Predictions of a model fitted to DFT for known or invented materials (not simulated directly)

| compound | space group | system | theory | remark | result |
|---|---|---|---|---|---|
| Fd-3m ZrMo2(100) on Pnma SnS(100) | - | - | ML-r2SCAN+rVV10 | this method failed a lab check | work of separation 2.95 J/m² |
| SnAcF₇ | P2₁ | - | ML-r²SCAN | - | predicted band gap 6.10 eV |
| H-doped hcp-Co at 850 K | - | - | ML-r²SCAN | - | free energy of segregation to grain boundaries -0.16 eV |
| SnTaSbO6 | Cc | - | ML-r²SCAN | - | shear modulus 57 GPa |
| ordered Ti₀.₆₂₅Hf₀.₃₇₅P | R3̄m | Hf_Ti + Ti_Hf antisite pair, charge: 0 | ML-r²SCAN | - | energy to exchange two nearby atoms 0.03 eV |
| Ga₇Te₁₀ | R32 | Ba on the Ga site | an ML model of the study of a defect (r2SCAN+rVV10, against HSE06's band edges) | further charges may be stable | defect's formation energy in mid-gap, under the growth that favours it 1.83 eV |
| Hf5Ga3 on c-BN(001) | - | - | ML-r2SCAN with HSE06 band edges | this method failed a lab check | electron barrier 3.01 eV |
| Er₂Rb₃Cl₉ | P3̄m1 | - | ML-r2SCAN+rVV10 | - | hole mass 2.00 m_e |
| yttrium(0001)/single-layer α-In₂Se₃ (tetrahedral indium down) junction | - | - | ML-r2SCAN+rVV10 | - | unrelaxed work of separation 5.78 J/m² |
| CuNaSi₆As₆ | P2/m | - | ML-r²SCAN | - | energy of formation -0.16 eV/atom |
| selenium trioxide (SeO₃) | R3̄c | (101̄1)-oriented surface, from the bulk band edges | ML-HSE | - | ionization energy 10.13 eV |
| Sr15Zr3Ti2N15 | I4/mmm | - | ML-r²SCAN | - | shear modulus 36.7 GPa |
| LiAcB₂IrO₈ | C2/c | - | ML-r2SCAN, quasi-harmonic to first order | - | mean linear thermal expansion at 300 K by r2SCAN 5.8 10⁻⁶/K |
| Sc₄Ca₃Si₂O₁₃ | C2/c | - | ML-r²SCAN | - | shear modulus 63 GPa |
| Ag₄NaBa₄PO₁₀ | Pmc2₁ | (010)-oriented surface | ML-RPBE | - | adsorption energy of COOH by RPBE -0.66 eV |
| Ti₃Al₂MgS₁₀ | Cm | - | ML-r²SCAN | - | static permittivity 39.7 |
| ZnMg₂Ca₅Si₂O₁₂ | Cc | for T = 300 K | ML-r²SCAN | - | isotopically pure lattice thermal conductivity 1.63 W/(m K) |
| Fe₂MnF₈ | Cmmm | (041)-oriented surface, from the bulk band edges | ML-HSE | - | ionization energy 8.16 eV |
| amorphous Cu62B23P15 oxide | - | - | ML-r2SCAN+rVV10 | a learned potential made the glass | formation energy -1.81 eV/atom |
| iron(110)/Mo-terminated molybdenum diboride (0001) (rhombohedral molybdenum diboride type) interface | - | - | ML-r2SCAN+rVV10 | this method failed a lab check | work of separation 5.13 J/m² |
| amorphous SiO₂/HfO₂ stack with an oxide layer whose cations are 50% lanthanum and 50% niobium at a combined areal density of 10.9×10¹⁴ cm⁻² | - | - | ML-r²SCAN | a learned potential made the glass; this method failed a lab check; the HfO2 is largely crystalline | threshold shift -0.374 V |
| platinum silicide/H-terminated diamond(001) interface | - | - | ML-r²SCAN | - | interface energy 1.49 J/m² |
| In₃TiK₂Si₄NO₁₄ | P2₁/m | - | ML-GW (G0W0 from r2SCAN) | - | predicted band gap 5.40 eV |
| CaGe/zinc telluride (001) interface | - | - | ML-r²SCAN | - | interface energy -0.77 J/m² |
| HfAg₂O₃ | Cm | - | ML-r²SCAN | - | electronic permittivity 5.30 |
| CZGS (Cu₂ZnGeS₄) | I4̄2m | Cu on the Zn site | ML-DD-RSH-CAM | further charges may be stable | transition level above valence band (0/-1) 0.80 eV |
| SnPtIrAl2 | P4/nmm | - | ML-r²SCAN | - | energy of formation -0.77 eV/atom |
| CdSrK₂I₆ | I4/m | (110)-oriented surface | ML-r2SCAN+rVV10 | - | surface energy 0.22 J/m2 |
| In₄IrS | Imma | - | ML-HSE | - | predicted band gap 0.00 eV |
| Ti₄PN₂ | Cmcm | - | ML-GGA-PBEsol | - | bulk modulus 220 GPa |
| tungsten disilicide (110)/single-layer molybdenum disulfide junction | - | - | ML-r2SCAN+rVV10 | - | unrelaxed work of separation 0.95 J/m² |
| Ta₀.₆B₀.₄O₂.₁ on top of gallium arsenide | - | - | ML-r2SCAN with hybrid band edges | a learned potential made the glass; this method failed a lab check | electron barrier 1.32 eV |